Machine-learning estimates, not calculations

crystal  system  functional  migration barrier [eV]
3C-SiC  vacancy-mediated Cl_Si (V_Si partner) in the +1 charge state  ML-predicted r2SCAN  5.33